Estimated by a model fitted to DFT

ML-predicted HSE06 hybrid DFT run on monoclinic hafnium oxide (P21/c, monoclinic), As–In defect pair (As_Hf–In_Hf) finished: pairing energy (> 0 is attractive) for neutral defects = 3.36 eV